| Formula | Symmetry | System | Method | Isotopically pure lattice thermal conductivity [W/(m K)] |
|---|---|---|---|---|
| Zn9Te5Se4 | No. 69 | at 300 K | ML-r2SCAN+rVV10 | 4 |